This document contains no calculations or measurements, only machine-learned estimates of what each named method would give. Some random noise has been added.

Evaluating the defect-pair binding energy (all species neutral, positive for attraction) for a single Bi atom replacing O and a single Li interstitial side by side in wurtzite BeO with ML-predicted HSE06 gives 3.3 eV.
Checked the ML-predicted HSE06 pair binding energy (neutral charge states, negative if unbound) for one Ni atom in an interstitial position in the first coordination shell of Co occupying one Ti site in anatase TiO2 and got 3.25 eV.
Result for a vacant O site in the first coordination shell of one Cu atom in place of a host La atom in La2O3 (P-3m1), ML-predicted HSE06 level, binding energy (cost of moving the two defects far apart, all species neutral): 5.20 eV.
For one B atom in place of a host Al atom as a nearest neighbour of Cl at an interstitial site in rhombohedral LaAlO3 (remark: all defects neutral), the ML-predicted HSE06 pairwise binding energy is 2.2 eV.
